Estimated by a model fitted to DFT

We ran surrogate r²SCAN+rVV10 on Ni2Si(100) [Pnma] on Nb3Ge(100) [Pm-3n] and found that its work of separation per unit area is 4.67 J m⁻².
We ran surrogate r²SCAN+rVV10 on Cu2SnTe3(010) [Imm2] on Ga2Se3(010) [Cc] (remark: this method failed a lab check: work of separation) and found that its work of separation per unit area is 0.36 J m⁻².
When Ti3Al(10-10) [P6_3/mmc] on CaSnO3(01-12) [R-3] is calculated with surrogate r²SCAN+rVV10 (remark: this method failed a lab check: work of separation), the work of separation per unit area is 2.97 J m⁻².
When TlErS2(0001) [R-3m] on ThOTe(001) [P4/nmm] is calculated with surrogate r²SCAN+rVV10, the work of separation per unit area is 0.19 J m⁻².
We ran surrogate r²SCAN+rVV10 on Pnma Cr3C2(001) on Fd-3m HfMo2(100) and found that its work of separation per unit area is 5.51 J m⁻².
We ran surrogate r²SCAN+rVV10 on NbAs(001) [I4_1md] on CuRhO2(01-12) [R-3m] (remark: this method failed a lab check: work of separation) and found that its work of separation per unit area is 3.79 J m⁻².
When Sc(0001) on CaMoO4(001) (scheelite type) is calculated with surrogate r²SCAN+rVV10 (remark: this method failed a lab check: a work of adhesion's change between two substrates), the interface separation energy is 3.3 J m⁻².
We ran surrogate r²SCAN+rVV10 on CuMnAs(001) [P4/nmm] on Y2C(10-14) [R-3m] and found that its work of separation per unit area is 2.62 J m⁻².
We ran surrogate r²SCAN+rVV10 on TlBiTe2(0001) [R-3m] on RbDyS2(0001) [R-3m] and found that its work of separation per unit area is 0.51 J m⁻².
We ran surrogate r²SCAN+rVV10 on CoGe2(110) [Cmce] on FeB(001) [Pnma] and found that its work of separation per unit area is 3.68 J m⁻².
We ran surrogate r²SCAN+rVV10 on Hf5Al3N(10-10) [P6_3/mcm] on SnO(001) [P4/nmm] (remark: this method failed a lab check: work of separation) and found that its work of separation per unit area is 1.08 J m⁻².
When Ta(110) [Im-3m] on Zr2InN(0001) [P6_3/mmc] is calculated with surrogate r²SCAN+rVV10, the work of separation per unit area is 4.22 J m⁻².
When WSi2(001) [I4/mmm] on ScAs(100) [Fm-3m] is calculated with surrogate r²SCAN+rVV10, the work of separation per unit area is 1.56 J m⁻².
When TiAl3(101) [I4/mmm] on BaAg5(0001) [P6/mmm] is calculated with surrogate r²SCAN+rVV10, the work of separation per unit area is 2.34 J m⁻².
When CaTiO3(010) [Pnma] on C(100) [Fd-3m] is calculated with surrogate r²SCAN+rVV10, the work of separation per unit area is 3.15 J m⁻².
We ran surrogate r²SCAN+rVV10 on NbSe2(0001) [P6_3/mmc] on CdS(110) [F-43m] (remark: this method failed a lab check: work of separation) and found that its work of separation per unit area is 0.3 J m⁻².
When YH2(111) [Fm-3m] on Hf5Te4(110) [I4/m] is calculated with surrogate r²SCAN+rVV10, the work of separation per unit area is 1.11 J m⁻².
We ran surrogate r²SCAN+rVV10 on ScB12(110) [Fm-3m] on V2C(110) [Pbcn] and found that its work of separation per unit area is 6.72 J m⁻².
When TaTe4(110) [P4/mcc] on PbTi3O7(100) [P2_1/m] is calculated with surrogate r²SCAN+rVV10 (remark: this method failed a lab check: work of separation), the work of separation per unit area is 0.3 J m⁻².
When AlAsO4(10-12) [P3_121] on C(110) [Fd-3m] is calculated with surrogate r²SCAN+rVV10, the work of separation per unit area is 2 J m⁻².
When Ag3Sn(100) [Pmmn] on ZnRh2O4(111) [Fd-3m] is calculated with surrogate r²SCAN+rVV10 (remark: this method failed a lab check: work of separation), the work of separation per unit area is 1.8 J m⁻².
When SrHg(100) [Pm-3m] on WSi2(110) [I4/mmm] is calculated with surrogate r²SCAN+rVV10, the work of separation per unit area is 2.08 J m⁻².
When MgTe(11-20) [P6_3mc] on Bi2Al4O9(001) [Pbam] is calculated with surrogate r²SCAN+rVV10, the work of separation per unit area is 0.77 J m⁻².
We ran surrogate r²SCAN+rVV10 on TbMg(110) [Pm-3m] on Hf3Te2(001) [I4/mmm] and found that its work of separation per unit area is 1.15 J m⁻².
We ran surrogate r²SCAN+rVV10 on Fm-3m ErSb(100) on P-3m1 Zr5Te6(10-11) and found that its work of separation per unit area is 0.66 J m⁻².
We ran surrogate r²SCAN+rVV10 on ScAs(100) [Fm-3m] on Be(10-11) [P6_3/mmc] and found that its work of separation per unit area is 1.4 J m⁻².
When Hf2S(0001) [P6_3/mmc] on CdSnAs2(100) [I-42d] is calculated with surrogate r²SCAN+rVV10 (remark: this method failed a lab check: work of separation), the work of separation per unit area is 2.5 J m⁻².
We ran surrogate r²SCAN+rVV10 on Sb(0001) on VSi-ended V3Si(001) (A15 structure) (remark: this method has passed no lab check, and failed one on pairs that react) and found that its interface separation energy is 2.19 J m⁻².
When Sc3InN(100) [Pm-3m] on Ca2ZnN2(001) [I4/mmm] is calculated with surrogate r²SCAN+rVV10 (remark: this method failed a lab check: work of separation), the work of separation per unit area is 1.57 J m⁻².
When LaPb3(100) [Pm-3m] on Fe4N(100) [Pm-3m] is calculated with surrogate r²SCAN+rVV10, the work of separation per unit area is 2.38 J m⁻².
When NdSb(100) [Fm-3m] on CdSe(10-10) [P6_3mc] is calculated with surrogate r²SCAN+rVV10 (remark: this method failed a lab check: work of separation), the work of separation per unit area is 0.6 J m⁻².
When SiSe2(010) [Ibam] on LiH(100) [Fm-3m] is calculated with surrogate r²SCAN+rVV10, the work of separation per unit area is 0.2 J m⁻².